Formula & Symmetry & Method & Remark & Result \\
\hline
MgS0.3125Te0.6875/Zn0.3125Mg0.6875Se0.3125Te0.6875 on Zn0.875Cd0.125Se(001) & - & ML-HSE06 + SOC & this method failed a lab check & conduction band offset ΔE$_c$ (positive if lower in MgS$_{0.3125}$Te$_{0.6875}$) -0.01 eV \\
CaSrGeS$_4$ & No. 11 & ML-hybrid DFT (HSE06) & - & estimated band gap 3.35 eV \\
Ag(111)/monolayer GaTe junction & - & ML-r2SCAN+rVV10 & - & unrelaxed separation energy per unit area 0.62 J/m2 \\
W$_3$Ce$_2$O$_{12}$ & No. 15 & ML-r2SCAN+U & - & electron effective mass 3.7 m₀ \\
SnBiF$_7$ & No. 4 & ML-DFT (r2SCAN) & - & shear modulus 23.2 GPa \\
LaScO$_3$(010) covered by Cr(110) & - & ML-r2SCAN+rVV10 with HSE06 band edges & - & Schottky barrier to the conduction band 2.22 eV \\
ordered Cs$_{0.75}$Rb$_{0.25}$NiAs & No. 83 & ML-r2SCAN+rVV10 & - & shear modulus 15.3 GPa \\
In$_2$HgTe$_4$ & No. 166 & ML-hybrid DFT (HSE06) & without LO-TO splitting & highest optical phonon frequency at Γ 178 cm⁻¹ \\
Ti in Cu at 700 K & - & ML-DFT (r2SCAN) & - & ΔG$_{seg}$ at grain boundaries -0.43 eV \\
stack of two AlGeSe$_3$ monolayers & - & ML-r2SCAN+rVV10 & this method failed a lab check & work of adhesion 0.249 J/m2 \\
P6/mmm YSi2(11-20) on C2/m NbTe2(20-1) & - & ML-r2SCAN+rVV10 & this method failed a lab check & interfacial work of separation 0.70 J/m2 \\
VRh$_3$/GaSb(100) Schottky junction & - & ML-DFT (r2SCAN) & - & interface energy 0.32 J/m2 \\
NpInPbO$_6$ & No. 150 & ML-r2SCAN+rVV10 & - & shear modulus 35.7 GPa \\
SnAlAgSe$_4$ & No. 82 & ML-hybrid DFT (HSE06) & - & estimated band gap 2.04 eV \\
Fe$_3$MnN$_5$ & No. 156 & ML-DFT (r2SCAN) & - & ΔH$_f$ -0.06 eV per atom \\
Bi2CuGaSe5 & Cmc21 & ML-r2SCAN+rVV10 & - & hole effective mass m$_h$* 0.82 m₀ \\
orthorhombic BaTiO$_3$(100)/B(01-12) interface & - & ML-r2SCAN+rVV10 with HSE06 band edges & - & valence band offset ΔE$_v$ (positive if lower in B) -3.07 eV \\
SrSe & No. 63 & ML-r2SCAN+rVV10 & - & estimated band gap 2.43 eV \\
TiAl$_3$(001)/CaIn$_2$P$_2$(10-10) & - & ML-r2SCAN+rVV10 & this method failed a lab check & interfacial work of separation 1.39 J/m2 \\
In$_{0.25}$Al$_{0.3125}$Ga$_{0.4375}$N/In$_{0.375}$Al$_{0.1875}$Ga$_{0.4375}$N heterostructure, (0001) orientation, at the in-plane lattice constant of GaN & - & ML-HSE06 + SOC & this method failed a lab check & conduction band offset ΔE$_c$ (positive if lower in In$_{0.25}$Al$_{0.3125}$Ga$_{0.4375}$N) -0.43 eV \\
AuNiMg$_2$Lu$_2$C$_4$ & No. 160 & ML-HSE06+D3 & - & ΔH$_f$ -0.30 eV per atom \\
LaB$_6$/BP(001) Schottky junction & - & ML-DFT (r2SCAN) & - & interface energy 1.76 J/m2 \\
FeMnLi$_2$SiO$_5$ & No. 25 & ML-r2SCAN+U & - & hole effective mass m$_h$* 14.1 m₀ \\
(112)-oriented Zr$_{48}$Si$_{15}$As surface & No. 1 & ML-DFT (PBEsol) & - & work function φ 3.55 eV \\